ML-HSE06 predicts that ZnHfAs2O6 (space group P-3m1, trigonal) has an estimated VBM–CBM gap of 4.68 eV.

ML-HSE06 gives P13H10BrClAs2PdS (space group P-1, triclinic) an estimated VBM–CBM gap of 1.95 eV.

ML-HSE06 predicts that LiAgSe4 (space group P2/c) has an estimated VBM–CBM gap of 0.86 eV.

ML-HSE06 predicts that KIn2UCl8 (space group P2/m, monoclinic) has an estimated VBM–CBM gap of 1.02 eV.

ML-HSE06 gives GeSbO3(AsO4) (space group P21, monoclinic) an estimated VBM–CBM gap of 4.09 eV.

ML-GW (G0W0@r²SCAN) gives BaRhF6 (space group P-1) an estimated VBM–CBM gap of 2.74 eV.

ML-HSE06 predicts that KLiCeBr6 (space group P-31c, trigonal) has an estimated VBM–CBM gap of 2.61 eV.

ML-HSE06+D3 gives CdGa2Te4 (space group I-4) an estimated VBM–CBM gap of 1.91 eV.

ML-HSE06 gives Ba2ZrWO6 (space group I4/mmm, tetragonal) an estimated VBM–CBM gap of 0.65 eV.

ML-HSE06 gives BaLa2PdO5 (space group P4/mbm, tetragonal) an estimated VBM–CBM gap of 4.18 eV.

ML-evGW0 gives Ga3BO6 (space group I-42m) an estimated VBM–CBM gap of 5.84 eV.

ML-HSE06 predicts that Ti5O8 (space group R-3m, rhombohedral) has an estimated VBM–CBM gap of 0.85 eV.

ML-HSE06 predicts that K5ScO4 (space group Pmmn, orthorhombic) has an estimated VBM–CBM gap of 3.63 eV.

ML-GW (G0W0@r²SCAN) gives Ta2WCo3Ga2As (space group C222, orthorhombic) an estimated VBM–CBM gap of 0.89 eV.

ML-HSE06 predicts that PbSn3S8 (space group P-421m) has an estimated VBM–CBM gap of 1.30 eV.

ML-HSE06 predicts that CrMn2F11 (space group Iba2) has an estimated VBM–CBM gap of 2.33 eV.

ML-HSE06 gives Ba7Ta9Ti2O27 (space group P42/mnm, tetragonal) an estimated VBM–CBM gap of 0.00 eV.

ML-HSE06 gives Sr2Pr2O5 (space group R-3m) (remark: 4f levels left out) an estimated VBM–CBM gap of 4.93 eV.

ML-HSE06 predicts that K2TiTe3O12 (space group R-3m, rhombohedral) has an estimated VBM–CBM gap of 3.54 eV.

ML-HSE06+D3 gives Al12ScSi11Se36 (space group P3m1, trigonal) an estimated VBM–CBM gap of 0.35 eV.

ML-GW (G0W0@r²SCAN) gives Cu2ZnSiSe2S2 (space group C2) an estimated VBM–CBM gap of 1.75 eV.

ML-HSE06 predicts that Mg4HfSe6 (space group Cc, monoclinic) has an estimated VBM–CBM gap of 2.43 eV.

ML-HSE06 predicts that Na2NiIn2O5 (space group R3m, rhombohedral) has an estimated VBM–CBM gap of 2.73 eV.

ML-HSE06 gives Sr10As2S7 (space group P21/c, monoclinic) an estimated VBM–CBM gap of 1.64 eV.